# Learned estimates of DFT results (not simulated directly)

Compound; Method; Interfacial energy [J m-2]
NiSb2 on AlN(000-1); ML-r²SCAN; 2.13
HfGe2 on Si(001); ML-r²SCAN; 0.70
W5Si3 on a Si(110) substrate, with Ti segregation; ML-r²SCAN; 0.90
HfGe2 on an InAlP2(001) substrate; ML-r²SCAN; -0.05
Ag on Cd2SeTe(110); ML-r²SCAN; 0.63
RhIn on a Ga2AsP(001) substrate; ML-r²SCAN; 0.86
YH2 on a Si(111) substrate; ML-r²SCAN; 0.27
YAu on an InAlP2(001) substrate; ML-r²SCAN; -0.62
HfAl3 on an InGaAs2(001) substrate; ML-r²SCAN; 0.79
Ti3Au on an AlGaN2(0001) substrate; ML-r²SCAN; -0.60
RuAl on a SiGe(001) substrate; ML-r²SCAN; 0.51
Mo3Ga on a β-Ga2O3(-201) substrate; ML-r²SCAN; 1.63
Pd2As on a Ge(111) substrate; ML-r²SCAN; 0.10
TiAl3 on F-terminated diamond(110); ML-r²SCAN; -3.29
AuSn on an O-terminated diamond(001) substrate; ML-r²SCAN; -1.43
Zr2Ag on a Si(001) substrate; ML-r²SCAN; -1.03